Predictions of a model fitted to DFT for possibly hypothetical materials:

## (110) Sr28Ge5Bi7As7O13 surface in #1, from the bulk band edges
ML-r²SCAN results
VBM depth below vacuum: 2.9 eV

## In(101)/BeSiN2(010) interface
ML-r2SCAN+rVV10 with HSE06 band edges results
remark: this method failed a lab check
electron injection barrier: 3.4 eV